These calculated values have been blurred a little, so none is exact

At the approximate HSE06 level, interstitial H beside Al on the Si site in quartz (SiO2) [P3221] (remark: Al_Si–H_i(-2) is lower with its parts further apart) shows an energy released by the reaction Al_Si(-1) + H_i(-1) → Al_Si–H_i(-2) of -0.92 eV.
At the approximate HSE06 level, a complex of a Mg atom occupying a Hf site and a Ta_Hf substitution in polar orthorhombic HfO2 (remark: some electrons of Mg_Hf–Ta_Hf(-7) may be the host's own; Mg_Hf–Ta_Hf(-7) may not be converged; some electrons of Ta_Hf(-5) may be the host's own; Ta_Hf(-5) may not be converged) shows a charge-conserving binding energy for Mg_Hf(-2) + Ta_Hf(-5) → Mg_Hf–Ta_Hf(-7) of -1.14 eV.
According to approximate HSE06, a vacancy on the B sublattice in the first coordination shell of the N monovacancy in cubic BN (remark: v_N can rearrange into a lower defect) has a binding energy (positive if they attract) (Fermi level at the valence band's top) of 2.67 eV.
According to approximate HSE06, interstitial H as a nearest neighbour of one Te atom in place of a host Si atom in diamond cubic Si [Fd-3m] has a pair binding energy at total charge +1 of 1.71 eV.